Surrogate-model predictions

ML-r2SCAN+rVV10 predicts that Pm-3m LuPd(111) on F-43m InSb(111)A (remark: this method failed a lab check: work of separation) has a work of separation of 2.1 J m-2.